Estimated by a model fitted to DFT

Within estimated HSE06, As on Hf's site next to Te on O's site in monoclinic HfO2 in P21/c (remark: shallow levels aren't counted) is found to have a transition level (+1/−1) below Ec of 2.24 eV. Within ML-estimated HSE06, the Be(Al)–Ga(Al) complex in rhombohedral perovskite lanthanum aluminum oxide (remark: shallow levels aren't counted) is found to have a donor level (+1/0) below Ec of 4.74 eV. Nb on Al's site next to interstitial Na in alpha-Al2O3 in R-3c was studied in ML-predicted HSE06 (remark: shallow levels aren't counted), where its donor level (+1/0) below Ec equals 1.7 eV. Within surrogate HSE06, a Sc substitutional on Si paired with a vanadium substitutional on C in 4H-silicon carbide (remark: shallow levels aren't counted) is found to have an acceptor level (0/−1) below Ec of 0.62 eV.